tetragonal Nb7Ni in I4/mmm, No. 139 | ML-r²SCAN | reflectance dip wavelength 408 nm